Properties predicted by machine learning for materials that may not exist.

Ba2TiO4(001) grown on Bi2Te2Se(0001)
functional: ML-r²SCAN+rVV10 with HSE06 band edges
conduction offset (film less substrate): 4.96 eV

AlGaAs2(112) [zincblende (110)] grown on MgBe2N2(0001)
functional: ML-r²SCAN+rVV10 with HSE06 band edges
conduction offset (film less substrate): -2.69 eV

MgF2(101) grown on NdOBr(001)
functional: ML-r²SCAN+rVV10 with HSE06 band edges
remark: 4f levels left out
conduction offset (film less substrate): 1.48 eV

La3TaO7(100) grown on BaSnO3(110)
functional: ML-r²SCAN+rVV10 with HSE06 band edges
conduction offset (film less substrate): 3.92 eV

Fm-3m ZrO2(110) on Cc Ga2Se3(010)
functional: ML-r²SCAN+rVV10 with HSE06 band edges
conduction offset (film less substrate): 0.31 eV

CaCrO4(100) grown on Se(10-10)
functional: ML-r²SCAN+rVV10 with HSE06 band edges
conduction offset (film less substrate): -0.78 eV

CdGeAs2(100) grown on MgTiO3(01-12)
functional: ML-r²SCAN+rVV10 with HSE06 band edges
conduction offset (film less substrate): -1.14 eV

NaTmS2(10-14) grown on hexagonal Si3N4(10-10)
functional: ML-r²SCAN+rVV10 with HSE06 band edges
remark: 4f levels left out
conduction offset (film less substrate): -2.41 eV

P63mc CdS(11-20) on R-3 CaMgC2O6(10-14)
functional: ML-r²SCAN+rVV10 with HSE06 band edges
conduction offset (film less substrate): -3.21 eV

Fm-3m CaSe(100) on I-4 ZnIn2Te4(100)
functional: ML-r²SCAN+rVV10 with HSE06 band edges
conduction offset (film less substrate): 2.12 eV

ZnSnF6(01-12) grown on Cu3VS4(100)
functional: ML-r²SCAN+rVV10 with HSE06 band edges
conduction offset (film less substrate): -1.32 eV

Li3PO4(101) grown on SrSe(110)
functional: ML-r²SCAN+rVV10 with HSE06 band edges
conduction offset (film less substrate): 1.89 eV

P-3m1 MgBr2(0001) on P-31m SrSb2O6(11-20)
functional: ML-r²SCAN+rVV10 with HSE06 band edges
conduction offset (film less substrate): 1.46 eV

cubic GeTe(111) grown on Bi2Te3(0001)
functional: ML-r²SCAN+rVV10 with HSE06 band edges
conduction offset (film less substrate): 1.11 eV

SrZn2P2(10-11) grown on CsBr(110)
functional: ML-r²SCAN+rVV10 with HSE06 band edges
conduction offset (film less substrate): -1.03 eV

CsF(100) grown on ZrOS(100)
functional: ML-r²SCAN+rVV10 with HSE06 band edges
conduction offset (film less substrate): 0.44 eV

Pm-3m BaSnO3(100) on Pmc21 ScInN2(110) [wurtzite (10-10)]
functional: ML-r²SCAN+rVV10 with HSE06 band edges
conduction offset (film less substrate): -1.51 eV

Fm-3m CaO(100) on P21/c TaON(100)
functional: ML-r²SCAN+rVV10 with HSE06 band edges
conduction offset (film less substrate): 3.66 eV

F-43m ZnS(110) on P63/mmc MoSe2(0001)
functional: ML-r²SCAN+rVV10 with HSE06 band edges
conduction offset (film less substrate): 0.63 eV

SiC(111)B (F-43m) grown on Bi2Te2S(0001)
functional: ML-r²SCAN+rVV10 with HSE06 band edges
conduction offset (film less substrate): 1.59 eV

AlSb(111)B grown on PdF4(100)
functional: ML-r²SCAN+rVV10 with HSE06 band edges
conduction offset (film less substrate): 0.19 eV

Sr3Ti2O7(001) grown on KCl(100)
functional: ML-r²SCAN+rVV10 with HSE06 band edges
conduction offset (film less substrate): -1.12 eV

Ag2ZnSiS4(010) grown on SiS2(010)
functional: ML-r²SCAN+rVV10 with HSE06 band edges
conduction offset (film less substrate): -0.43 eV

Rb2TeCl6(100) grown on ZnIn2Se4(100)
functional: ML-r²SCAN+rVV10 with HSE06 band edges
conduction offset (film less substrate): 2.03 eV

hexagonal CdSe(10-10) grown on Si2N2O(110)
functional: ML-r²SCAN+rVV10 with HSE06 band edges
conduction offset (film less substrate): -3.96 eV

cubic CdS(110) grown on Ba3GeO(010)
functional: ML-r²SCAN+rVV10 with HSE06 band edges
conduction offset (film less substrate): -0.58 eV

SrAl4O7(110) grown on FeAs2(101)
functional: ML-r²SCAN+rVV10 with HSE06 band edges
conduction offset (film less substrate): 1.52 eV

Pm-3m SrTiO3(110) on Pm-3m Mg3NF3(100)
functional: ML-r²SCAN+rVV10 with HSE06 band edges
conduction offset (film less substrate): -3.10 eV

AgCuS(010) grown on t-ZrO2(100)
functional: ML-r²SCAN+rVV10 with HSE06 band edges
conduction offset (film less substrate): -2.51 eV

In6WO12(11-20) grown on Ba2PCl(0001)
functional: ML-r²SCAN+rVV10 with HSE06 band edges
conduction offset (film less substrate): -1.06 eV

orthorhombic perovskite BaTiO3(100) grown on YTaO4(11-1)
functional: ML-r²SCAN+rVV10 with HSE06 band edges
conduction offset (film less substrate): -1.64 eV

SmSF(001) grown on CsH(100)
functional: ML-r²SCAN+rVV10 with HSE06 band edges
remark: 4f levels left out
conduction offset (film less substrate): -3.07 eV